Estimates, from a fitted model

For each compound: ML-estimated band-gap energy [electron-volts]; ML-estimated volume per atom [Å³]
In₁.₆₉Sm₀.₃₁HgSe₄ | 1.45 28
La3CrS6 | 1.45 22
Li0.06Na1.94KSb | 1.11 30
Pnma AgLu(SeO3)2 | 3.98 14.9
Sn₆Y₃N₁₁ | 1.96 13.2
CeSeBr | 2.34 29
NaSiAgHgSe₄ | 1.77 26
VAg(ClO4)2 | 2.56 14.2
Pa-3 Hf0.92Zr0.08Se2 | 1.11 25
PbSe₀.₀₆S₀.₉₄ | 0.45 26
ZnCdGe2As4 | 0.86 24
In₀.₇₅Al₀.₂₅GeTe₃ | 0.96 31
BaAg₂O₂ | 2.85 18.5
Ba₁.₈Sr₀.₂Y₂B₄O₁₁ | 5.61 12.9
CaZn₂As₀.₂P₁.₈ | 1.68 19.6
SnSe₀.₉₆I₀.₀₄ | 0.92 27
Ag3PSe0.15O3.85 | 2.29 13.9
BiOBr0.77I0.23 | 2.05 22
P21/c Cu3LiNb2Se12 | 1.11 23
P2₁/c Sr₃Lu₂P₄O₁₆ | 7.08 13.0
Pnma Ba3Sn0.77Bi2.23Se8 | 0.72 31
Cu3VS3.19Se0.81 | 1.34 19.7
Cu₂ZnSn₀.₄₇Ge₀.₅₃S₄ | 1.79 19.3
Cmcm K3Cu1.85Co0.15O4 | 1.02 17.2